Estimated by a model fitted to DFT

hexagonal CuS(0001) covered by cubic ScSe(100) was studied in estimated r2SCAN+rVV10, where its interface separation energy equals 1.88 J/m².
Within estimated r2SCAN+rVV10, cubic TiN(100) covered by AuCu3-type TmIn3(100) is found to have an interface separation energy of 1.38 J/m².
Within estimated r2SCAN+rVV10, hexagonal NiSb(10-10) covered by bcc W(111) is found to have an interface separation energy of 3.12 J/m².
Pm-3m LuPd(111) on Fm-3m Pt(100) was studied in estimated r2SCAN+rVV10, where its interface separation energy equals 4.67 J/m².
α-Pt2Si(100) covered by AlB2-type YSi2(11-20) was studied in estimated r2SCAN+rVV10, where its interface separation energy equals 2.45 J/m².
Within estimated r2SCAN+rVV10, P-3m1 PtSe2(0001) on R-3m Ca2PI(0001) (remark: this method failed a lab check: work of separation) is found to have an interface separation energy of 0.17 J/m².
Ccce AuSn4(010) on Pm-3m BaMoO3(100) was studied in estimated r2SCAN+rVV10, where its interface separation energy equals 0.98 J/m².
Cmcm Zr3AlN(010) on I41/amd Mo2N(101) was studied in estimated r2SCAN+rVV10, where its interface separation energy equals 4.71 J/m².
Within estimated r2SCAN+rVV10, the Na(110)/Ti2N(110) interface (remark: this method has passed no lab check, and failed one on pairs that react) is found to have a work of interfacial separation per unit area of 1.16 J/m².
Within estimated r2SCAN+rVV10, rhombohedral GeSb2Te4(0001) covered by cubic DyH2(111) (remark: this method failed a lab check: work of separation) is found to have an interface separation energy of 0.99 J/m².
palmierite-type Ba3P2O8(0001) covered by α-B6O(0001) was studied in estimated r2SCAN+rVV10, where its interface separation energy equals 0.46 J/m².
Within estimated r2SCAN+rVV10, P6/mmm LaZn5(10-10) on P-3m1 CaMg2Sb2(0001) (remark: this method failed a lab check: work of separation) is found to have an interface separation energy of 1.34 J/m².
Within estimated r2SCAN+rVV10, Immm LiC(011) on P-3m1 Sm2O2Se(01-11) is found to have an interface separation energy of 0.6 J/m².
Within estimated r2SCAN+rVV10, cubic FeNi3(111) covered by tetragonal TiAlN2(001) [rock salt (100)] is found to have an interface separation energy of 3.03 J/m².
I4/mmm Bi2O2Se(103) on P-4m2 AlInAs2(112) [zincblende (110)] was studied in estimated r2SCAN+rVV10, where its interface separation energy equals 1.18 J/m².
P63/mcm Hf5Si3(10-10) on Fd-3m LaRu2(100) was studied in estimated r2SCAN+rVV10, where its interface separation energy equals 3.73 J/m².